amorphous Bi97Ti3 oxide / ML-r²SCAN (remark: a learned potential made the glass) / ε(0) 25.7
Os/CdZnTe₂(001) Schottky contact / ML-r²SCAN with HSE06 band edges (remark: this method failed a lab check) / Schottky barrier Φn 0.93 eV
CdPbGeS₄ in I-4, #82 / ML-r²SCAN / static k value 26.1
(010) SrAg₂SiO₄ surface in Pmn2₁, #31 / an ML model of the study of adsorption in HSE06 (starting from r²SCAN's structures) / hybrid-DFT (HSE06) adsorption energy for *O 3.57 eV